Machine-learning estimates, not calculations

{"formula": "rhombohedral lanthanum aluminate", "case": "vanadium diffusing interstitially, doubly positive", "xc": "ML-estimated r2SCAN meta-GGA", "migration barrier [eV]": 1.97}
{"formula": "zinc blende gallium arsenide", "case": "Ba diffusing interstitially, doubly positive", "xc": "surrogate HSE06 hybrid DFT", "migration barrier [eV]": 1.53}
{"formula": "zinc blende gallium phosphide", "case": "diffusion of the Si_{Ga}-V_{Ga} complex, doubly negative", "xc": "ML-estimated HSE06 hybrid DFT", "migration barrier [eV]": 2.69}
{"formula": "zinc blende cadmium telluride", "case": "diffusion of the Br_{Te}-V_{Te} complex, triply positive", "xc": "ML-HSE06 hybrid DFT", "migration barrier [eV]": 1.35}